Estimates for ideal, clean interfaces

Fm-3m Th(100) with a P63/mmc Ti2AlN(0001) overlayer by ML-r²SCAN+rVV10 → work of separation 3.07 J/m²
Fm-3m Co(110) with a P4/nmm ZrSiS(001) overlayer by ML-r²SCAN+rVV10 → work of separation 1.87 J/m²
Pm-3m MgAg(100) with a Fm-3m Rh2P(110) overlayer by ML-r²SCAN+rVV10 → work of separation 2.64 J/m²
Fm-3m MgSe(100) with a Pm-3m Ni3Ge(110) overlayer by ML-r²SCAN+rVV10 (remark: this method failed a lab check: work of separation) → work of separation 1.73 J/m²
P-31c Ti3O(10-11) on Pm-3m TbZn(110) by ML-r²SCAN+rVV10 → work of separation 3.03 J/m²
Fm-3m KBr(100) with a P63/mmc CuS(0001) overlayer by ML-r²SCAN+rVV10 (remark: this method failed a lab check: work of separation) → work of separation 0.37 J/m²
Im-3m Fe(111) with a Pm-3m LiTl(110) overlayer by ML-r²SCAN+rVV10 → work of separation 2.27 J/m²
C2221 Y3TaO7(110) with a Pm-3m VTc(111) overlayer by ML-r²SCAN+rVV10 (remark: this method failed a lab check: work of separation) → work of separation 2.1 J/m²